Output of a DFT surrogate for materials that may not exist (not calculations).

- P3221 SiO2(01-11) on I-42d CuInSe2(101): ML-r²SCAN+rVV10 interface dipole 1.48 eV
- R-3m SrCN2(01-12) on Fd-3m Si(110), fit 4: ML-r²SCAN+rVV10 interface dipole -3.14 eV
- rhombohedral Ga2O3(01-12)/zinc-blende CdO(100) interface: ML-r²SCAN+rVV10 interface dipole 0.80 eV
- cubic MnO(100)/cubic CeO2(110) interface: ML-r²SCAN+rVV10 interface dipole 0.56 eV
- tetragonal HgCdTe2(001) [zincblende (100)]/rhombohedral KNdTe2(10-14) interface: ML-r²SCAN+rVV10 interface dipole 0.46 eV
- Cmc21 BaZnF4(010) on P2/c YTaO4(010): ML-r²SCAN+rVV10 interface dipole -0.84 eV
- Pnma BaI2(100) on I4/mmm Sr3Ti2O7(001): ML-r²SCAN+rVV10 interface dipole 0.34 eV
- P42/nmc HfO2(001) on Pmn21 Te2SO7(010): ML-r²SCAN+rVV10 interface dipole 0.93 eV
- trigonal Se(10-10)/chalcopyrite-type ZnSnSb2(101) interface, fit 3: ML-r²SCAN+rVV10 interface dipole 0.19 eV
- cementite-type Cr3C(010)/tetragonal SnF4(001) interface: ML-r²SCAN+rVV10 interface dipole -2.67 eV
- cubic Ar(110)/trigonal Te(10-10) interface: ML-r²SCAN+rVV10 interface dipole -0.08 eV
- cubic CsH(100)/orthorhombic MgGeN2(010) interface: ML-r²SCAN+rVV10 interface dipole -2.95 eV
- cubic BaF2(111)/orthorhombic CsPbBr3(010) interface, fit 2: ML-r²SCAN+rVV10 interface dipole -0.90 eV
- cubic CaTe(100)/cubic AlAs(100) interface, fit 2: ML-r²SCAN+rVV10 interface dipole -1.31 eV
- Fm-3m SrO(100) on I-4 Cu2ZnSnS4(001): ML-r²SCAN+rVV10 interface dipole -2.28 eV
- orthorhombic FeP2(101)/t-ZrO2(001) interface: ML-r²SCAN+rVV10 interface dipole 0.44 eV
- Cmcm YGe3(001) on I4/mmm SnF4(001): ML-r²SCAN+rVV10 interface dipole -3.34 eV
- cubic SrCl2(110)/rhombohedral Ge4As2Te7(0001) interface: ML-r²SCAN+rVV10 interface dipole 0.03 eV
- rhombohedral Ga2O3(01-12)/chalcopyrite AgGaTe2(101) interface: ML-r²SCAN+rVV10 interface dipole -0.31 eV
- cubic Co3O4(100)/tetragonal GeO2(100) interface: ML-r²SCAN+rVV10 interface dipole -0.95 eV
- cubic Laves phase MgCu2(110)/HgMg2Bi2(0001) (P-3m1) interface, fit 2: ML-r²SCAN+rVV10 interface dipole 0.19 eV
- hexagonal WSe2(0001)/trigonal CaMg2As2(0001) interface: ML-r²SCAN+rVV10 interface dipole 0.14 eV
- cubic Li2Se(110)/rhombohedral RhF3(10-14) interface: ML-r²SCAN+rVV10 interface dipole -2.55 eV
- P63/mmc Mo2GaC(0001) on 4H SiC(10-10): ML-r²SCAN+rVV10 interface dipole -0.13 eV
- cubic NiAl(110)/orthorhombic SrZnO2(100) interface: ML-r²SCAN+rVV10 interface dipole 1.75 eV
- cubic GaAs(100)/anosovite-type Ta3N5(001) interface: ML-r²SCAN+rVV10 interface dipole 1.03 eV
- Pm-3m RuAl(110) on Pnma YAlO3(100): ML-r²SCAN+rVV10 interface dipole 1.06 eV
- hexagonal WN(10-10)/hexagonal CuAlO2(10-10) interface: ML-r²SCAN+rVV10 interface dipole 0.65 eV
- rhombohedral Ca2Pt3O8(0001)/trigonal Er2O2Se(0001) interface: ML-r²SCAN+rVV10 interface dipole -1.28 eV
- I4/mmm La2BiO2(103) on R-3m Ba2NF(10-14): ML-r²SCAN+rVV10 interface dipole 1.95 eV
- I4/mmm Li2CN2(101) on R-3c LaAlO3(10-14): ML-r²SCAN+rVV10 interface dipole -0.87 eV
- tetragonal TiSb2(110)/orthorhombic BaPdS2(010) interface: ML-r²SCAN+rVV10 interface dipole 1.70 eV